Within ML-HSE, LiSrCuO2 (#91) is found to have an estimated electronic band gap of 3.61 eV.